Machine-learning estimates for possibly hypothetical materials.

Task: estimate the ML-r2SCAN+U result for Nb6ZnNi2O18 (P-1, triclinic).
Answer: hole effective mass 6 m0

Task: estimate the ML-HSE06+SOC result for an In0.4375Ga0.5625As0.5P0.5/Al0.5625Ga0.4375As0.4375Sb0.5625 heterostructure, coherently strained to (001)-oriented InP (remark: this method failed a lab check).
Answer: CBM of Al0.5625Ga0.4375As0.4375Sb0.5625 relative to In0.4375Ga0.5625As0.5P0.5 0.8 eV